# Properties predicted by machine learning for real and hypothetical materials (not calculations)

Formula & Symmetry & Case & Functional & Result \\
\hline
sodium bromide & Cmcm, #63 & (010) surface plane & ML-r2SCAN+rVV10 & ionization potential 6.60 eV \\
Sr3SnTe4 & R3m, #160 & - & ML-r2SCAN+rVV10 & hole mass 0.37 m_e \\
Sr2OTe & P4/nmm & (001) surface & ML-r2SCAN+rVV10 & ionization potential 4.43 eV \\
CeOs2Si2 & I4/mmm, #139 & - & ML-DFT-r2SCAN & shear modulus 92 GPa \\